| formula | space group | theory | remark | predicted bandgap [eV] |
|---|---|---|---|---|
| Sr2As3O9I | P-3 | ML-DD-r²SCANH with spin-orbit coupling | - | 5.35 |
| C5H7BrO2Pd | P-1 | ML-DFT-HSE06 | - | 3.61 |
| ZrSnN2 | P4/m | ML-DFT-HSE06 | - | 0.71 |
| RuSnAcO6 | P-31c | ML-G0W0 with spin-orbit coupling | - | 2.52 |
| GaCu2ErBa2O7 | Ima2 | ML-DFT-HSE06 | 4f levels left out | 2.78 |
| SnGeBi2S7 | P1 | ML-DFT-HSE06 | - | 2.09 |
| CoCs3Cl5 | I4/mcm | ML-DFT-HSE06 | - | 4.64 |
| TiLiRb2F6 | P63 | ML-DFT-HSE06 | - | 3.27 |
| C6H8MnO4S2 | P21212 | ML-DFT-HSE06 | - | 4.46 |
| Nb8TlRb23O32 | Cm | ML-GW (G0W0@HSE06) | - | 5.81 |
| GaLiRb2F6 | Fm-3m | ML-DFT-HSE06 | - | 8.96 |
| ZrLa4CaAsP4 | Pmmm | ML-DFT-HSE06 | - | 0.00 |
| C12H16O5 | Pbca | ML-DFT-HSE06 | - | 4.71 |
| AgBa2ClO2 | P4/nmm | ML-HSE06+D3 | - | 2.75 |
| Ni2Cd5CaO10 | P-1 | ML-DFT-HSE06 | - | 1.63 |
| Ni8SiP2 | R3m | ML-DFT-HSE06 | - | 0.00 |